Machine-learning estimates, not calculations

ML-predicted HSE06 run on β-Si3N4, Ba substituting for Si directly beside Mg occupying one Si site finished: binding energy (positive if they attract) (Ba_Si(+2) + Mg_Si(0) → Ba_Si–Mg_Si(+2)) = 2.21 eV
surrogate HSE06 run on 4H-SiC, single N interstitial and a single B atom replacing C on neighbouring sites finished: equilibrium binding energy at the valence band's top = 3.52 eV
estimated HSE06 run on monoclinic HfO2, single Li interstitial next to Se at a site normally held by O finished: binding energy for all-neutral constituents = 0.29 eV
ML-predicted HSE06 run on beta-Ga2O3, nearest-neighbor pair of indium replacing a gallium atom and a B_Ga substitution finished: binding energy with pair and constituents neutral = 0.16 eV
ML-predicted HSE06 run on zinc-blende GaAs (space group F-43m), nearest-neighbour pair of Mg at a site normally held by Ga and a single Mg atom replacing Ga finished: binding energy, neutral complex from neutral partners = -0.05 eV
estimated HSE06 run on α-Al2O3 (space group R-3c), complex of Ba at an Al site and a Ca_Al substitution finished: binding energy (positive if they attract) (Fermi level at mid-gap) = -0.13 eV
ML-predicted HSE06 run on zinc-blende CdTe, interstitial K beside As at a Cd site finished: neutral-state association energy = 1.05 eV
ML-estimated HSE06 run on diamond-cubic Ge, nearest-neighbor pair of an Au_Ge substitution and As replacing a Ge atom finished: energy released by the reaction As_Ge(+1) + Au_Ge(-2) + e⁻ → As_Ge–Au_Ge(-2) = 0.93 eV
ML-HSE06 run on HfSiO4 (space group I41/amd), In_Si-N_i pair finished: stabilization energy of the pair in In_Si(-1) + N_i(+3) → In_Si–N_i(+2) = 1.99 eV
ML-HSE06 run on SiGe, ordered as zinc blende (the real alloy is random), one F atom in an interstitial position and substitutional Mg on the Ge site on neighbouring sites finished: binding energy of the pair in charge state -1 = 1.49 eV
surrogate HSE06 run on cubic Y2O3, V_O-Ni_i complex finished: binding energy (attraction positive) for v_O(0) + Ni_i(-1) → v_O–Ni_i(-1) = 0.96 eV
ML-predicted HSE06 run on α-quartz SiO2, complex of one K atom in place of a host Si atom and one Cu atom in an interstitial position at nearest-neighbour separation finished: binding energy evaluated at mid-gap = 3.3 eV
ML-predicted HSE06 run on Si2N2O (space group Cmc21), 1NN complex of the F_N substitutional defect with substitutional Cd on the Si site finished: binding energy (positive if they attract) (Cd_Si(-1) + F_N(+2) → Cd_Si–F_N(+1)) = 2.94 eV
estimated HSE06 run on wurtzite GaN (space group P63mc), nearest-neighbour configuration of one Be atom in place of a host Ga atom and Hf occupying one Ga site finished: neutral-state association energy = 3.38 eV
ML-HSE06 run on zinc-blende ZnS, Li_Zn-Zn_i complex finished: fixed-charge binding energy (q = -1) = 0.35 eV
ML-estimated HSE06 run on wurtzite AlN, Sc substituting for Al directly beside the As_N substitutional defect finished: binding energy of the +4 complex = 0.66 eV